A machine-learned model estimated all of the following values to approximate the stated functional; they are not calculations or measurements. Some random noise has been added.

In the case of the nickel monosilicide (MnP type)/germanium(110) interface with the Al_Ge substitutional defect (remark: an idealized interface), the interfacial segregation energy (energy at the preferred interface site, taking the semiconductor interior as zero) from ML-estimated r2SCAN is -0.5 eV.
Estimated segregation energy (minimum dopant energy over interface sites minus its energy within the semiconductor) for a single C interstitial at an interface site in the a-Ta0.7La0.3O2.2/silicon(001) stack (remark: an idealized interface; a learned potential made the glass) (ML-estimated r2SCAN): -0.9 eV.
For the dopant segregation energy (best interface site relative to the semiconductor interior, negative if the interface is preferred) of C occupying one Si site at the plane of contact between zirconium monogermanide and SiGe(110) (remark: an idealized interface), ML-estimated r2SCAN yields -0.78 eV.
If ML-estimated r2SCAN is used for the Zr5Ge3/SiGe(001) heterointerface hosting B on a host lattice site (remark: an idealized interface), the resulting bulk-to-interface segregation energy is -1.00 eV.
At the ML-estimated r2SCAN level, the segregation energy (minimum dopant energy over interface sites minus its energy within the semiconductor) for one C atom in place of a host Si atom sitting between the yttrium monotelluride film and the silicon(111) surface (remark: an idealized interface) is about -0.9 eV.
When one H atom in an interstitial position at the silicon(111) face beneath a layer of tantalum nitride (remark: an idealized interface) is treated with ML-estimated r2SCAN, the interfacial dopant segregation energy is about -1.1 eV.
The value we adopt for the ML-estimated r2SCAN energy of segregation (dopant at the optimal interface site minus dopant in the semiconductor) of the Sc_i defect at the silicon(001) face beneath a layer of rhodium germanide (MnP type) (remark: an idealized interface) is -2.7 eV.
At the ML-estimated r2SCAN level, the minimum segregation energy (interface minus semiconductor interior, at the most favourable site) for the Li_i defect at the junction of a-Dy2O3 and SiGe(001) (remark: an idealized interface; a learned potential made the glass) is -1.7 eV.
In the ML-estimated r2SCAN description of an extra Al atom between lattice sites at the junction of YRh2 and silicon(001) (remark: an idealized interface), the segregation energy (energy change on moving the dopant from inside the semiconductor to its most stable interface site) is about -3.2 eV.
The table lists the ML-estimated r2SCAN interfacial dopant segregation energy for an extra Na atom between lattice sites in the interfacial region of Y5Ge3 (Mn5Si3 type)/silicon(001) (remark: an idealized interface) as 0.5 eV.
Property: segregation energy (energy change on moving the dopant from inside the semiconductor to its most stable interface site); system: the S-on-Si substitution in the interfacial region of Gd3Si5 (AlB2 type with ordered vacancies)/silicon(110) (remark: an idealized interface); ML-estimated r2SCAN value: -4.1 eV.
The ML-estimated r2SCAN result for the interfacial dopant segregation energy of the Fe_i defect at the plane of contact between vanadium digermanide and silicon(001) (remark: an idealized interface) is about -2.86 eV.
At the ML-estimated r2SCAN level, the energy of segregation (dopant at the optimal interface site minus dopant in the semiconductor) for C on a host lattice site placed at the tungsten disilicide-on-SiGe(110) interface (remark: an idealized interface) is -1.28 eV.
The ML-estimated r2SCAN result for the segregation energy (best interface site versus semiconductor bulk, negative values favour pile-up) of dinickel phosphide on germanium(111) with the Ti interstitial at the interface (remark: an idealized interface) is about -3.82 eV.
This section concerns an interface between trivanadium silicide and silicon(110) containing a single Zn interstitial (remark: an idealized interface), whose bulk-to-interface transfer energy (dopant energy at the best interface site minus that in the semiconductor) in ML-estimated r2SCAN is about -2.4 eV.
ML-estimated r2SCAN | a substitutional Mg atom at the interface of a-La0.6Al0.4O1.5 on germanium(001) (remark: an idealized interface; a learned potential made the glass) | interface segregation energy | -2.8 eV
Applied to Mg on a host lattice site at the junction of rhenium and silicon(110) (remark: an idealized interface), ML-estimated r2SCAN gives the interface segregation energy (referenced to the dopant inside the semiconductor, negative if the best interface site attracts it) as -3.2 eV.
If ML-estimated r2SCAN is used for a single Cu interstitial at the interface of germanium(110) with an overlayer of Y3Si5 (remark: an idealized interface), the resulting interface segregation energy (lowest-energy interface site minus semiconductor bulk site) is -1.7 eV.
